Approximate values from a learned model for possibly hypothetical materials (not simulated directly):

When neutral Va_Ni in CuNi14Ta (P4/mmm) (Ni-rich limit) is calculated with ML-DFT (r2SCAN), the E_f is 1.16 eV.

We ran ML-DFT (r2SCAN) on neutral Va_O in Ni4Nb4HfO16 (P-1) (O-rich limit) and found that its E_f is 5.22 eV.

We ran ML-DFT (r2SCAN) on neutral Va_O in Y8C3OS3 (Fm-3m) (O-rich limit) and found that its E_f is 6.43 eV.

When neutral Va_O in CdP4O11 (P-1) (O-rich limit) is calculated with ML-r2SCANh, the E_f is 3.57 eV.

We ran ML-DFT (r2SCAN) on neutral Va_Ni in Al3Ni4Ge (R-3m) (Ni-rich limit) and found that its E_f is 0.49 eV.

We ran ML-DFT (r2SCAN) on a neutral N vacancy in Be2TiON2 (Cmc21) (N-rich) and found that its E_f is 4.33 eV.

When neutral Va_S in PaCeBa2S6 (P21/c) (S-rich limit) is calculated with ML-r2SCAN+rVV10, the E_f is 4.45 eV.

We ran ML-r2SCAN+rVV10 on a neutral S vacancy in PbNb2S4 (R-3m) (S-rich) and found that its E_f is 2.94 eV.

When neutral Va_Hg in ordered Hg0.5Zn0.5Se (I-42d) (Hg-rich limit) is calculated with ML-r2SCAN+rVV10, the E_f is 2.02 eV.

We ran ML-DFT (r2SCAN) on neutral Va_Nb in NbTiB3 (Cmcm) (Nb-rich limit) and found that its E_f is 4.72 eV.

We ran ML-DFT (r2SCAN) on neutral Va_Ir in IrGePSe (R3m) (Ir-rich limit) and found that its E_f is 2.61 eV.

We ran ML-DFT (r2SCAN) on neutral Va_Ge in Co4NiYGe2 (R-3m) (Ge-rich limit) and found that its E_f is 2.59 eV.

When neutral Va_Rh in Ag3Rh5 (Pmma) (Rh-rich limit) is calculated with ML-DFT (r2SCAN), the E_f is 0.90 eV.

We ran ML-DFT (r2SCAN) on neutral Va_Al in Al21Rh4 (Cmce) (Al-rich limit) and found that its E_f is 0.57 eV.

When neutral Va_O in GaAlB2O6 (P1) (O-rich limit) is calculated with ML-DFT (r2SCAN), the E_f is 5.95 eV.

We ran ML-DFT (r2SCAN) on neutral Va_Ge in Ga4GeTe4 (Pa-3) (Ge-rich limit) and found that its E_f is 2.55 eV.

When neutral Va_Se in YBiSe3 (P21/m) (Se-rich limit) is calculated with ML-DFT (r2SCAN), the E_f is 2.19 eV.

We ran ML-DFT (r2SCAN) on neutral Va_O in InHgO3 (R-3) (O-rich limit) and found that its E_f is 0.53 eV.

We ran ML-DFT (r2SCAN) on neutral Va_Zn in Zn13Sr (Fm-3c) (Zn-rich limit) and found that its E_f is 0.65 eV.

We ran ML-DFT (r2SCAN) on neutral Va_N in KAuN12 (C2/c) (N-rich limit) and found that its E_f is -0.10 eV.

We ran ML-DFT (r2SCAN) on neutral Va_O in U2Bi2O9 (Pbcn) (O-rich limit) and found that its E_f is 3.14 eV.

We ran ML-r2SCAN+rVV10 on neutral Va_I in NaCsI2Cl (I4/mmm) (I-rich limit) and found that its E_f is 0.66 eV.

We ran ML-DFT (r2SCAN) on neutral Va_N in InSr2N (Cmcm) (N-rich limit) and found that its E_f is 0.95 eV.

We ran ML-DFT (r2SCAN) on neutral Va_O in VMg2LaO6 (Cmcm) (O-rich limit) and found that its E_f is 5.53 eV.